ML-r²SCAN with HSE06 band edges gives a Ba self-interstitial (Ba_i) in barium orthothiosilicate (Ba2SiS4) (space group #62) (in the growth that favours it most) (remark: further charges may be stable) a defect formation enthalpy with the Fermi energy at midgap of 3.79 eV. ML-r²SCAN+rVV10 with HSE06 band edges predicts that an As-on-S antisite (As_S) in Na5Li2U2Ga6As3S12 (space group #119) (in the growth that favours it most) (remark: further charges may be stable) has a defect formation enthalpy with the Fermi energy at midgap of 0.67 eV. ML-r²SCAN+rVV10 with HSE06 band edges predicts that a Si-on-Al antisite (Si_Al) in KAlSi4Te10 (space group #82) (in the growth that favours it most) (remark: further charges may be stable) has a defect formation enthalpy with the Fermi energy at midgap of 0.70 eV. ML-r²SCAN with HSE06 band edges predicts that La on Hg's site in Ag4HgGe2S7 (space group Cc) (in the growth that favours it most) (remark: further charges may be stable) has a defect formation enthalpy with the Fermi energy at midgap of 0.84 eV. ML-r²SCAN+rVV10 with HSE06 band edges gives Mg on the Cu site (Mg_Cu) in AgCuCdSiTe4 (space group #82) (in the growth that favours it most) (remark: further charges may be stable) a defect formation enthalpy with the Fermi energy at midgap of 0.74 eV. ML-r²SCAN with HSE06 band edges predicts that a Sr-on-Mn antisite (Sr_Mn) in Sr2MnO3 (space group #29) (in the growth that favours it most) (remark: further charges may be stable) has a defect formation enthalpy with the Fermi energy at midgap of 1.27 eV. ML-r²SCAN with HSE06 band edges predicts that Dy on Hf's site in Hf2N2S (space group Immm) (in the growth that favours it most) (remark: further charges may be stable) has a defect formation enthalpy with the Fermi energy at midgap of 0.73 eV. ML-r²SCAN with HSE06 band edges predicts that Sr vacancy in Sr2ScInO5 (space group Ima2) (in the growth that favours it most) (remark: further charges may be stable) has a defect formation enthalpy with the Fermi energy at midgap of 1.42 eV.